Approximate values from a learned model for materials that may not exist.

Within ML-r2SCAN, SrAg2SiS4 in I222 is found to have a lattice contribution to the permittivity ε_latt of 6.3.

Within ML-r2SCAN and r2SCAN+rVV10, Cd₂S₃Se₃Zn₄ in #164 is found to have a lattice contribution to the permittivity ε_latt of 4.38.

As₂Bi₂O₇ in #156 was studied in ML-r2SCAN+U and HSE06, where its lattice contribution to the permittivity ε_latt equals 19.8.

CaCuLaSe₃ in #63 was studied in ML-r2SCAN and r2SCAN+rVV10, where its lattice contribution to the permittivity ε_latt equals 8.7.

Within ML-r2SCAN, B₄BiCaErO₁₀ in #2 is found to have a lattice contribution to the permittivity ε_latt of 8.9.

Within ML-r2SCAN, Be₄N₁₂P₆Te in #217 is found to have a lattice contribution to the permittivity ε_latt of 3.59.

H₂MgO₆S₂ in #2 was studied in ML-r2SCAN and r2SCAN+rVV10, where its lattice contribution to the permittivity ε_latt equals 2.35.

AgO₁₆Zr₇ in #1 was studied in ML-r2SCAN, where its lattice contribution to the permittivity ε_latt equals 22.1.

CaCu₂GeTe₄ in #121 was studied in ML-r2SCAN and r2SCAN+rVV10, where its lattice contribution to the permittivity ε_latt equals 2.40.

Within ML-r2SCAN, BO₃Rh in #167 is found to have a lattice contribution to the permittivity ε_latt of 1.97.

Within ML-r2SCAN, Cs₂Lu₂MoO₁₆W₃ in #14 is found to have a lattice contribution to the permittivity ε_latt of 7.3.

Within ML-r2SCAN+U and HSE06, O₃₁Ti₁₆ in #31 is found to have a lattice contribution to the permittivity ε_latt of 50.